# Predictions of a model fitted to DFT for known or invented materials (not simulated directly)

With ML-r2SCAN with HSE06's shift, we obtain for melt-quenched amorphous lanthanum tungsten yttrium hafnium oxide (W/(La+W+Y+Hf) = 0.09, Y/(La+W+Y+Hf) = 0.09, Hf/(La+W+Y+Hf) = 0.04) (remark: a learned potential made the glass; this method failed a lab check) a refractive index at 633 nm of 2.074.